Crystal  Theory  Remark  Hole barrier [eV]
Cmcm YGe3(010) contact on I-42d CdSnP2(100)  ML-r2SCAN+rVV10 with HSE06 band edges  this method failed a lab check  0.79
P42/mnm TaO2(101) contact on P63/mmc GaS(0001)  ML-r2SCAN+rVV10 with HSE06 band edges  this method failed a lab check  2.05
P63/mmc Lu(10-11) contact on P42/mnm SnO2(110)  ML-r2SCAN+rVV10 with HSE06 band edges  this method failed a lab check  3.43
Fm-3m Al(111) contact on P4/nmm WO3(001)  ML-r2SCAN+rVV10 with HSE06 band edges  this method failed a lab check  2.43
Pnma PtSi(011) contact on I4/mmm Sr2ZnN2(001)  ML-r2SCAN+rVV10 with HSE06 band edges  this method failed a lab check  1.01
Fm-3m Ag(111) contact on I-42m Cu2ZnSiTe4(001)  ML-r2SCAN+rVV10 with HSE06 band edges  this method failed a lab check  0.55
Fm-3m Pt(111) contact on F-43m CdTe(110)  ML-r2SCAN+rVV10 with HSE06 band edges  this method failed a lab check  1.13
Fm-3m Au(111) contact on F-43m InSb(110)  ML-r2SCAN+rVV10 with HSE06 band edges  this method failed a lab check  0.23
I4/mmm WSi2(110) contact on F-43m CdSe(110)  ML-r2SCAN+rVV10 with HSE06 band edges  this method failed a lab check  1.48
P63/mmc Mo2GaC(0001) on P21/c TaON(11-1)  ML-r2SCAN+rVV10 with HSE06 band edges  this method failed a lab check  2.55
P63/mmc Ru(10-10) contact on Fm-3m CaF2(111)  ML-r2SCAN+rVV10 with HSE06 band edges  this method failed a lab check  5.96
Pnnm Ti2Se(100) contact on F-43m InP(110)  ML-r2SCAN+rVV10 with HSE06 band edges  this method failed a lab check  1.06
R-3m LiPb(11-20) contact on P4/nmm LaOCl(001)  ML-r2SCAN+rVV10 with HSE06 band edges  this method failed a lab check  4.54
C2/m Ni3Sn4(001) on Pnma CuSbS2(001)  ML-r2SCAN+rVV10 with HSE06 band edges  this method failed a lab check  0.99
Cmcm TiSi2(010) contact on Pmn21 Cu3PSe4(010)  ML-r2SCAN+rVV10 with HSE06 band edges  this method failed a lab check  0.45
I4/mmm SrGa4(112) contact on Ia-3d Y3Al5O12(110)  ML-r2SCAN+rVV10 with HSE06 band edges  this method failed a lab check  4.42
C2/m TaSb2(001) contact on Cmc21 Sr2Nb2O7(010)  ML-r2SCAN+rVV10 with HSE06 band edges  this method failed a lab check  4.15
Fm-3m Cu(110) contact on I41/a SrWO4(112)  ML-r2SCAN+rVV10 with HSE06 band edges  this method failed a lab check  4.61
Im-3m Fe(110) on F-43m LiZnN(110)  ML-r2SCAN+rVV10 with HSE06 band edges  this method failed a lab check  1.53
Pm-3m ScAl3(110) on R-3m Bi2Te3(0001)  ML-r2SCAN+rVV10 with HSE06 band edges  this method failed a lab check  0.93
Pmmn Ag3Sn(100) contact on I4/mmm Sr3Ti2O7(001)  ML-r2SCAN+rVV10 with HSE06 band edges  this method failed a lab check  2.46
Fm-3m Fe3Al(111) contact on Fm-3m SnF3(110)  ML-r2SCAN+rVV10 with HSE06 band edges  this method failed a lab check  2.66
Pm-3m VTc(110) on P63mc CdSe(10-10)  ML-r2SCAN+rVV10 with HSE06 band edges  this method failed a lab check  1.69
P-3m1 Ta2C(0001) contact on Immm K2PtS2(011)  ML-r2SCAN+rVV10 with HSE06 band edges  this method failed a lab check  1.91